Neural-network predictions for materials that may not exist.

ML-r²SCAN predicts that Mg2Rh4GaSn3 (P-4m2) has a states at Fermi level with spin-orbit coupling of 0.43 per eV per atom.